formula & space group & functional & mean lattice thermal conductivity with one isotope of each element at 300 K by the Boltzmann equation in r2SCAN [W/(m K)] \\
\hline
Mg$_{2}$CdSeO$_{2}$ & Cmc2$_{1}$, orthorhombic & ML-DFT (r2SCAN) & 8.6 \\